formula; space group; system; functional; remark; result
Be4Pa2O9; P-3c1; -; ML-DFT (r2SCAN); -; conduction-band polaron binding energy 373 meV
CoV2Pd; P4/mmm; -; ML-DFT (r2SCAN); -; ε2 at 0.5 eV excluding the intraband (Drude) term 81
YN; Fm-3m; Mg dopant on an Y site, growth conditions most conducive to defect formation; ML-r2SCAN with HSE06 band edges; further charges may be stable; E_f(q = -1, EF = E_VBM) 2.02 eV
Ag(001) bonded to monazite-structured LaPO4(001); -; -; ML-r2SCAN+rVV10; this method failed a lab check; equilibrium wetting angle θeq 123 °